Ca8O5(SbO4)2 (C2/m) by ML-r2SCAN+SOC => conduction spin splitting 0.0 meV
monoclinic strontium metavanadate (SrV2O6) (C2/c, no. 15) by ML-r2SCAN+SOC => conduction spin splitting 0.0 meV
orthorhombic BaB5O7Br3 (Cmc2_1, no. 36) by ML-r2SCAN+SOC => conduction spin splitting 0.0 meV
SrSnSeO (P-1) by ML-r2SCAN+SOC => conduction spin splitting 0.0 meV
Ag2CdSeCl2 (Cmc21) by ML-r2SCAN+SOC => conduction spin splitting 0.1 meV
tetragonal CuMg2AsO6 (P-4m2, no. 115) by ML-r2SCAN+SOC => conduction spin splitting 0.0 meV
monoclinic KCdZnCl5 (C2/c, no. 15) by ML-r2SCAN+SOC => conduction spin splitting 0.0 meV
orthorhombic Rb3NaBr4 (Cmmm, no. 65) by ML-r2SCAN+SOC => conduction spin splitting 0.0 meV
rhombohedral RbTl2AlCl6 (R-3m, no. 166) by ML-r2SCAN+SOC => conduction spin splitting 0.0 meV
cubic CuIn5S8 (F-43m, no. 216) by ML-r2SCAN+SOC => conduction spin splitting 0.0 meV
BaDyAuS3 (P21/m) by ML-r2SCAN+SOC => conduction spin splitting 0.0 meV
tetragonal RbTl(SeH)2 (I4/m, no. 87) by ML-r2SCAN+SOC => conduction spin splitting 0.0 meV
monoclinic AgPH2S2 (C2/m, no. 12) by ML-r2SCAN+SOC => conduction spin splitting 0.0 meV
triclinic CaH4F6 (P1, no. 1) by ML-r2SCAN+SOC => conduction spin splitting 0.0 meV
monoclinic SrGeV2O8 (C2/m, no. 12) by ML-r2SCAN+SOC => conduction spin splitting 0.0 meV
cubic NbMnCoAl (F-43m, no. 216) by ML-r2SCAN+SOC => conduction spin splitting 0.0 meV
orthorhombic CsAgCdSe2 (Cmme, no. 67) by ML-r2SCAN+SOC => conduction spin splitting 0.0 meV
NbO(VO4) (P4/n) by ML-r2SCAN+SOC => conduction spin splitting 0.0 meV
CaV3O6 (C2/m) by ML-r2SCAN+SOC => conduction spin splitting 0.0 meV
tetragonal potassium tetrachloroplatinate(II) (K2PtCl4) (P4/mmm, no. 123) by ML-r2SCAN+SOC => conduction spin splitting 0.0 meV
monoclinic SrPdSc2O6 (P2_1/c, no. 14) by ML-r2SCAN+SOC => conduction spin splitting 0.0 meV
tetragonal RbLiH2Cl4 (I422, no. 97) by ML-r2SCAN+SOC => conduction spin splitting 0.1 meV
rhombohedral KNb(TaO4)2 (R-3, no. 148) by ML-r2SCAN+SOC => conduction spin splitting 0.0 meV
Na2MnTe2 (Ibam) by ML-r2SCAN+SOC => conduction spin splitting 0.0 meV